crystal & symmetry & functional & vibrational free energy at 50 K [meV/atom] \\
\hline
monoclinic MgAu$_2$SiTe$_4$ & Cc & ML-r²SCAN+rVV10 & 22.5 \\